Approximate values from a learned model for possibly hypothetical materials (not first-principles results).

When melt-quenched amorphous aluminum silicon yttrium oxynitride (Si/(Al+Si+Y) = 0.39, Y/(Al+Si+Y) = 0.07, N/(N+O) = 0.15) is calculated with an ML model of a learned potential, the density is 2.93 g/cm³.
When melt-quenched amorphous lanthanum silicon oxynitride (Si/(La+Si) = 0.44, N/(N+O) = 0.13) is calculated with an ML model of a learned potential, the density is 4.96 g/cm³.
We ran an ML model of a learned potential on melt-quenched amorphous S0.8Si0.08Ga0.07Ge0.05 and found that its density is 2.09 g/cm³.
We ran an ML model of a learned potential on melt-quenched amorphous Te0.44Ga0.25Si0.23Se0.08 and found that its density is 4.49 g/cm³.